Surrogate-model predictions

estimated r2SCAN+rVV10 predicts that the CdS(110) [F4̄3m]/LaP(100) [Fm3̄m] interface has a work of interfacial separation of 0.7 J m⁻².
estimated r2SCAN+rVV10 predicts that the Sc₂O₂S(0001) [P6₃/mmc]/LaYO₃(100) [Pnma] interface has a work of interfacial separation of 1.3 J m⁻².
estimated r2SCAN+rVV10 gives the ZrN(100) [Fm3̄m]/CdSnAs₂(100) [I4̄2d] interface (remark: this method failed a lab check: work of separation) a work of interfacial separation of 1.1 J m⁻².
estimated r2SCAN+rVV10 predicts that the AuSn(101̄1) [P6₃/mmc]/BPO₄(100) [I4̄] interface (remark: this method failed a lab check: work of separation) has a work of interfacial separation of 0.3 J m⁻².
estimated r2SCAN+rVV10 gives the Cr(100) [Im3̄m]/YSi₂(112̄0) [P6/mmm] interface a work of interfacial separation of 2.4 J m⁻².
estimated r2SCAN+rVV10 predicts that the TiGe₂(111) [Fddd]/Mo₃B₂(100) [P4/mbm] interface has a work of interfacial separation of 3.9 J m⁻².
estimated r2SCAN+rVV10 predicts that P63/mmc Ti2AlN(0001) on P63/mmc Sm(0001) has a work of interfacial separation of 3.1 J m⁻².
estimated r2SCAN+rVV10 gives Zr(0001) on GeO2(101) (rutile structure) (remark: this method failed a lab check: a work of adhesion's change between two substrates) a work of separation (WoS) of 5.9 J m⁻².
estimated r2SCAN+rVV10 predicts that Nb(110) on Ti-ended Ti5Si3(10−11) (Mn5Si3 structure) (remark: this method has passed no lab check, and failed one on pairs that react) has a work of separation (WoS) of 4 J m⁻².
estimated r2SCAN+rVV10 predicts that the V(110) [Im3̄m]/NbSi₂(0001) [P6₂22] interface has a work of interfacial separation of 5.3 J m⁻².
estimated r2SCAN+rVV10 predicts that the RbGeI₃(100) [Pm3̄m]/PtP₂(100) [Pa3̄] interface has a work of interfacial separation of 0.5 J m⁻².
estimated r2SCAN+rVV10 predicts that W(110) on BeO(11−20) (wurtzite structure) (remark: this method failed a lab check: a work of adhesion's change between two substrates) has a work of separation (WoS) of 1.4 J m⁻².